Neural-network predictions for real and hypothetical materials

With ML-r2SCAN+rVV10, we obtain for a P6₃mc MgTe (101̄0)/P4̄m2 InGaAs₂ (100) [zincblende (110)] junction (remark: this method failed a lab check) a work of separation of 0.5 J/m2. With ML-DFT (r2SCAN), we obtain for a-Ta-Ge-O (cation ratio Ta:Ge = 87:13) (remark: a learned potential made the glass) an ε(0) of 17. Calculations on Zr₅Co₂B₅Ru₃ [F4̄3m, cubic] with ML-DFT (r2SCAN) yield a predicted energy gap of 0.0 eV. With ML-hybrid DFT (HSE06), we obtain for Se₁₈H₁₈Cl₂N₂S₂ [P1̄, triclinic] a predicted energy gap of 2.2 eV. Calculations on the point defect Sn_Ge in GeSiS₃ [P2₁/c, monoclinic] with ML-r2SCAN+rVV10 with HSE06 band edges (remark: further charges may be stable) yield a (0/−1) level relative to the valence band maximum of 2.5 eV. With ML-r2SCAN+rVV10, we obtain for amorphous silicon hafnium strontium oxide (Si₀.₄₄Hf₀.₃₅Sr₀.₂₁O₁.₇₉) (remark: a learned potential made the glass) a formation energy of -3.3 eV/atom. Calculations on amorphous Pt₀.₉Mg₀.₁O₁.₉ on a Ga₂AsP substrate with ML-r2SCAN with hybrid band edges (remark: a learned potential made the glass; this method failed a lab check) yield a conduction band discontinuity (Pt₀.₉Mg₀.₁O₁.₉ relative to Ga₂AsP) of 0.7 eV. With ML-r2SCAN+rVV10, we obtain for the (101) surface of HoBiS3 [Pnma] (remark: 4f levels left out) an ionisation energy of 5.6 eV. With ML-hybrid DFT (HSE06), we obtain for the point defect Mo_As in Sr₃Ga₂As₄ [C2/c, monoclinic] (remark: further charges may be stable) a (+1/0) level relative to the valence band maximum of 0.2 eV. With ML-DFT (r2SCAN), we obtain for Mg₂In₂Fe₃Pd₇Ru₃ [I4/mmm, tetragonal] a G of 62 GPa. With ML-GW (G0W0@r2SCAN), we obtain for C₁₃H₁₁NO₄ [P1̄, triclinic] a predicted energy gap of 4.3 eV. Calculations on the (100) surface of V8Ga15 [Pa-3] with ML-DFT (r2SCAN) yield an E_surf of 1.5 J/m2.